{"compound": "AgCaSb", "space_group": "P6₃/mmc", "method": "ML-r2SCAN+rVV10", "Re(ε) at 633 nm": 24.2}
{"compound": "CaBr₃", "space_group": "Fddd", "method": "ML-r2SCAN+rVV10", "average volume per atom [Å³/atom]": 34.4}